triclinic NiO₄₈V₁₆Zn₁₅ in P1; ML-HSE06; ε_inf: 4.80
cubic BaNpO₃ in Pm-3m; ML-HSE06; ε_inf: 4.30
hexagonal As₂FeH₆NO₆ in P6₃mc; ML-HSE06; ε_inf: 3.21
orthorhombic CuIP₄Se₄ in Cmce; ML-r2SCAN and r2SCAN+rVV10; ε_inf: 6.35
CaHfGe2O7 in C2; ML-HSE06; ε_inf: 3.22
tetragonal P₄Sn₃ in I-42m; ML-r2SCAN; r2SCAN electronic dielectric constant: 12.4
monoclinic NO₆Sr₂Y in C2/m; ML-HSE06; ε_inf: 3.48
triclinic CoPb₁₅Te₂₄ in P1; ML-HSE06, on the structure from r2SCAN+rVV10; HSE06 electronic dielectric constant: 17.3
trigonal BiMg₃Sb in P3m1; ML-HSE06; ε_inf: 12.8
orthorhombic Hf₂MgO₅ in Cmcm; ML-HSE06; ε_inf: 3.35
cubic C₆Cs₂FeNiO₆ in Fm-3m; ML-HSE06; ε_inf: 2.82
Ba3In8P14 in P21/c; ML-r2SCAN; ε_inf: 10.7
orthorhombic BaTa₂O₆ (barium metatantalate) in Pbam; ML-r2SCANh; ε_inf: 4.30
monoclinic CsIn₅S₈ in C2/m; ML-HSE06; ε_inf: 6.01
cubic KNa₃O₁₂Pa₄ in Im-3; ML-r2SCAN; ε_inf: 4.03
monoclinic Cs₇KPd₈Rb₈S₁₄Te₂ in P2/m; ML-r2SCAN+rVV10 and HSE06; ε_inf: 4.65